These calculated values have been blurred a little, so none is exact.

For reference, the approximate r2SCAN (Ansatz, on a learned potential's structure, mesh ang: 32) E_seg per defect for the Ir Σ5(310) GB with P inserted into cavity 1 is about -3.3 eV.
Result for the a-HfO₂–InGaP₂ interface (remark: a learned potential made the glass; this method failed its lab check), approximate r2SCAN with hybrid band edges level, ΔEc (HfO₂ relative to InGaP₂): 1.90 eV.
Within the approximate r2SCAN (Ansatz, on VASP's structure) approximation, the ΔΦBn for P for Si in plane 4 (site 1, with 4 Si as neighbours) at a contact of amorphous Ti0.50Si0.50 on Si, sample 3 takes the value about -0.29 eV.
Here the valence band offset (InGaAs₂ relative to Y₂O₃) for an InGaAs₂ (112) [P4̄m2] [zincblende (110)]/Y₂O₃ (110) [Ia3̄] stack is given by approximate r2SCAN+rVV10 with HSE06 band edges as 2.3 eV.
The approximate r²SCAN dopant segregation energy (interface minus Si bulk) for substitutional Bi on the Si site at the GaP/Si(001) interface (0.84 × 10¹⁴ atoms per square centimeter) is 0.04 eV.
The approximate r²SCAN E_mig along [0 0 1] for interstitial C diffusion in rutile germanium oxide (P4₂/mnm, charge state +4) is about 1.65 eV.
When the complex formed by the N vacancy and P substituting for Si in beta-trisilicon tetranitride (P6₃/m) (remark: P_Si–v_N can rearrange into a lower defect) is treated with approximate HSE, the binding energy Eb (neutral defects, energy released on pairing) is 3.61 eV.
In this work, the ΔE relative to the closest pair (lowest found, q = -3, d = 4.4 Å) for the complex formed by Mg substituting for Si and B substituting for C in 4H-carborundum (remark: B_C–Mg_Si can rearrange into a lower defect) at the approximate r²SCAN level is about -1.2 eV.
According to approximate HSE, the binding energy Eb (neutral defects, energy released on pairing) for Ga on Ge's site next to N on Ge's site in diamond-cubic Ge (Fd-3m) equals 1.3 eV.
The table lists the approximate HSE E_mig for 3D diffusion for interstitial Sn diffusion in corundum aluminium oxide (R3̄c, charge state +4) (remark: 1 of the search's elastic bands or relaxations gave no result, which could hide a lower path; In r2SCAN a form with the displaced host atom further from the guest, or the host further rearranged, lies up to 0.4 eV below the lowest compact form) as about 3.25 eV.
In approximate HSE06+SOC, the ΔΦBn associated with the B-for-Ge substitution at plane 4, site 3 (3 Ge + 1 Si coordination) in a-Ti₀.₃₃(Si,Ge)0.67-on-Si₀.₅Ge₀.₅ contact sample 2 is 0.66 eV.
